Estimates from a network trained on simulations for real and hypothetical materials:

| crystal | space group | system | functional | remark | result |
|---|---|---|---|---|---|
| SbO(NO4) | P212121 | (001) surface plane, from the bulk band edges | ML-DFT (r2SCAN) | - | ionisation energy 9.4 eV |
| Bi2TeSe2 | Immm | Fe interstitial (Fe_i) | an ML model of the study of a defect (r2SCAN+rVV10, against HSE06's band edges) | further charges may be stable | formation energy of the defect with the Fermi level at mid-gap, under growth conditions that favour it 0.7 eV |
| Ge (111)–TaPt2 interface | - | - | ML-DFT (r2SCAN) | - | energy per unit interface area 0.8 J/m² |
| BiSb3Se6 | Pc | - | ML-r2SCAN+rVV10 | - | bulk modulus B_0 28 GPa |
| Ga2CS | P-4m2 | B at the C position (B_C), at the chemical potential limit most favorable to the defect | ML-r2SCAN with HSE06 band edges | further charges may be stable | formation energy for E_F in the middle of the band gap 1.6 eV |
| Cs2NiSe16 | P-4b2 | temperature: 300 | ML-r2SCAN+rVV10 | - | direction-averaged phonon thermal conductivity of the isotopically pure crystal at 300 K from the Boltzmann transport equation with r2SCAN 0.30 W/(m·K) |
| AsPO5 | P41212 | - | ML-DFT (r2SCAN) | - | valence-band hole effective mass 4 m_0 |
| AlAs0.8125Sb0.1875/In0.125Ga0.875P heterojunction, coherently strained to (001)-oriented Zn0.625Cd0.375Se | - | - | ML-HSE06+SOC | this method failed a lab check | CBM of the second layer relative to the first layer -0.1 eV |
| I4mm Pb2ZrTiO6(110) [perovskite (100)] on Fd-3m Si(110) | - | - | ML-r2SCAN+rVV10 with HSE06 band edges | - | VBM of the film relative to the substrate -2.2 eV |
| Ce2Am4Ti6Sn3O23 | Imma | - | ML-r2SCAN+U | - | predicted energy gap 0.0 eV |
| crystalline W3ZrN4/amorphous ZrO2 stack | - | - | ML-DFT (r2SCAN) | a learned potential made the glass; this method failed a lab check | gate electrode EWF 4.2 eV |
| In0.1875Al0.125Ga0.6875As/Al0.5625Ga0.4375As0.75P0.25 on Ge(110) | - | - | ML-HSE06+SOC | this method failed a lab check | VBM of the first layer relative to the second layer 0.4 eV |
| BaFeO2 | P-62c | - | ML-DFT (r2SCAN) | - | E_form -2.1 eV per atom |
| amorphous Si68P28Ge4 oxide | - | - | ML-r2SCAN+rVV10 | a learned potential made the glass | elastic modulus 60 GPa |
| Mg12Ag2SnSb4Te9 | Cc | - | ML-r2SCAN, averaged at 300 K, over all directions | - | average effective mass of holes 0.8 m_0 |
| Sr6Te3Se2S | C2/m | - | ML-r2SCAN+rVV10 | - | conduction-band effective mass 0.4 m_0 |
| Bi3In5S12 | C2/m | Cl at the S position (Cl_S) | ML-hybrid DFT (HSE06) | further charges may be stable | (+1/0) thermodynamic transition level above the valence band edge 2.1 eV |
| cubic BaSnO3 (110)/cubic GaAs (111)A stack, fit 3 | - | - | ML-r2SCAN+rVV10 with HSE06 band edges | - | VBM of the film relative to the substrate -2.9 eV |
| BAsO4 | P3121 | Si at the As position (Si_As) | ML-r2SCAN with HSE06 band edges | further charges may be stable | (0/-1) thermodynamic transition level above the valence band edge 2.1 eV |
| BeSnSb2 | I-42d | (110) surface | an ML model of the study of adsorption in HSE06 (starting from r2SCAN+rVV10's structures) | - | HSE06 ΔE_ads(C) 3.9 eV |
| SrLaTiSbSe6 (010) surface | Pc | - | ML-DFT (r2SCAN) | - | *CH3 adsorption energy ΔE from r2SCAN 0.7 eV |
| Y2IrO6 | P321 | Ir self-interstitial (Ir_i) | ML-r2SCAN with HSE06 band edges | further charges may be stable | (+1/0) thermodynamic transition level above the valence band edge 1.8 eV |
| Bi in the Ru matrix (T = 750 K) | - | - | ML-DFT (r2SCAN) | - | free energy of solute segregation to grain boundaries -1.0 eV |
| ordered Ga0.25Al0.75N | P-43m | Y at the Al position (Y_Al) | ML-r2SCAN with HSE06 band edges | further charges may be stable | (0/-1) thermodynamic transition level above the valence band edge 5.2 eV |
| MnNbP | P-62m | - | ML-DFT (r2SCAN) | - | electrical resistivity at 300 K 114 micro-ohm cm |
| Al3Sc (111) in contact with SrHfO3 (001) | - | - | ML-r2SCAN+rVV10 with HSE06 band edges | - | electron barrier height 1.4 eV |
| trigonal Cs2PtC2 (10-10)/IrInSe2 (103) (I-42d) stack | - | - | ML-r2SCAN+rVV10 with HSE06 band edges | - | VBM of the film relative to the substrate 0.3 eV |
| CuAlF5 (110) surface | C2/c | from the bulk band edges | ML-hybrid DFT (HSE06) | - | ionisation energy 10.5 eV |
| InP0.6875Sb0.3125/In0.875Ga0.125As0.8125P0.1875 heterojunction, coherently strained to (001)-oriented GaAs | - | - | ML-HSE06+SOC | this method failed a lab check | VBM of the first layer relative to the second layer 0.4 eV |
| RuIn6Bi2O9 | Fm-3m | In on Ru's site | ML-hybrid DFT (HSE06) | further charges may be stable | (+1/0) thermodynamic transition level above the valence band edge 1.0 eV |
| DyPdRh (0001) surface | P63/mmc | - | ML-DFT (r2SCAN) | - | surface energy γ 1.5 J/m² |
| Mg4Pt5Ga | F-43m | - | ML-DFT (r2SCAN) | - | intraband plasma frequency 6.0 eV |